Surrogate-model predictions

compound  method  remark  work of separation [J/m²]
TiC(100) (Fm-3m) on a Mo2GaC(0001) (P6_3/mmc) substrate  ML-predicted r2SCAN+rVV10  -  4.42
Cmc21 MoP2(010) on I4/m Nb5Se4(100)  ML-predicted r2SCAN+rVV10  -  0.63
ZrS2(0001) (P-3m1) on a PrCuS2(001) (P2_1/c) substrate  ML-predicted r2SCAN+rVV10  -  0.37
Tm(0001) (P6_3/mmc) on a SrO(100) (Fm-3m) substrate  ML-predicted r2SCAN+rVV10  this method failed a lab check: work of separation  1.26
Fdd2 PtF4(010) on Fm-3m AgCl(100)  ML-predicted r2SCAN+rVV10  -  0.73
LaBi(100) (Fm-3m) on a LaSb(100) (Fm-3m) substrate  ML-predicted r2SCAN+rVV10  -  1.25
Cmcm NiB(010) on P6/mmm AlB2(10-12)  ML-predicted r2SCAN+rVV10  -  3.08
TiIr3(100) (Pm-3m) on a Cu2ZnGeSe4(001) (I-42m) substrate  ML-predicted r2SCAN+rVV10  this method failed a lab check: work of separation  2.63
P-3m1 PtTe2(0001) on Pnma YAlO3(110)  ML-predicted r2SCAN+rVV10  this method failed a lab check: work of separation  0.38
HfTe2(0001) (P-3m1) on a Gd2BiO2(101) (I4/mmm) substrate  ML-predicted r2SCAN+rVV10  -  0.61
interface between Au(001) and Al2O3(01−12) (corundum type)  ML-predicted r2SCAN+rVV10  this method failed a lab check: a work of adhesion's change between two substrates  0.87
NaScO2(10-14) (R-3m) on a GeTe(110) (Fm-3m) substrate  ML-predicted r2SCAN+rVV10  -  0.4
Na(110) on Sn-ended SrSnO3(010) (orthorhombic perovskite structure)  ML-predicted r2SCAN+rVV10  this method failed a lab check: a work of adhesion's change between two substrates  1.83
Cmcm BaPdS2(110) on P42/mnm GeO2(110)  ML-predicted r2SCAN+rVV10  -  0.88
Zr(10-10) (P6_3/mmc) on a ScRh3(100) (Pm-3m) substrate  ML-predicted r2SCAN+rVV10  -  5.65
P-31m CdAs2O6(10-11) on C2/c Y2GeO5(20-1)  ML-predicted r2SCAN+rVV10  -  1.42